Surrogate-model predictions for known or invented materials.

| Crystal | Method | Interfacial energy [J/m2] |
|---|---|---|
| Mo2C/GaAs(110) interface | ML-r2SCAN meta-GGA | 1.69 |